amorphous Sb34As30Sn15Te21 | ML-r²SCAN+rVV10 (remark: a learned potential made the glass) | elastic modulus (E): 31.1 GPa
Sn₃Al₆RbCsN₄O₉ (space group C222) | ML-r²SCAN+rVV10 | ΔHf: -2.19 eV atom⁻¹
amorphous P53Si22N25 | ML-DFT-r2SCAN (remark: a learned potential made the glass) | per-atom formation energy: -0.40 eV atom⁻¹
a-Y₂₅.₂La₁₅.₄O₅₆.₄N₃ | ML-r²SCAN+rVV10 (remark: a learned potential made the glass) | mass per unit volume: 5.51 g/cc
Ti₆Co₄Ge₇Au₇ (space group Cmmm) | ML-DFT-r2SCAN | K0: 143 GPa
hexagonal NbN (101̄0)/Pd₅B₂ (111̄) junction | ML-r²SCAN+rVV10 (remark: this method failed a lab check) | work per unit area to separate the interface into two free surfaces: 2.20 J/m^2
HoMg (100) on a hexagonal GaN (112̄0) substrate | ML-r²SCAN+rVV10 with HSE06 band edges (remark: this method failed a lab check; 4f levels left out) | electron injection barrier: 1.18 eV
β-Al₀.₂₅In₀.₅Ga₁.₂₅O₃/β-Al₀.₇₅Ga₁.₂₅O₃ interface on β-Al₀.₂₅In₀.₂₅Ga₁.₅O₃(010) | an ML model of a dielectric-dependent hybrid + SOC (remark: this method failed a lab check) | VBO (first layer − the second layer): 0.09 eV